Calculated results with some random noise added

crystal & symmetry & case & theory & energy released by the reaction O_C(+2) + O_i(0) → O_C–O_i(+2) [eV] \\
\hline
4H-SiC & P63mc & first-neighbour pair formed by one O atom in an interstitial position and O at a site normally held by C & approximate HSE06 & 1 \\